yeah Na2H2SO5 has an ML-estimated formation enthalpy of -1.7 eV/at.

yeah TmP has an ML-estimated formation enthalpy of -1.8 eV/at.

yeah YSb2IO4 has an ML-estimated formation enthalpy of -2.0 eV/at.

yeah Ti0.8Sn0.2S2 has an ML-estimated formation enthalpy of -1.2 eV/at.

yeah SMn3 (P63/mmc) has an ML-estimated formation enthalpy of -0.52 eV/at.

yeah FeCl has an ML-estimated formation enthalpy of -0.9 eV/at.

yeah ScSe2 has an ML-estimated formation enthalpy of -1.6 eV/at.

yeah TeP2 has an ML-estimated formation enthalpy of -0.12 eV/at.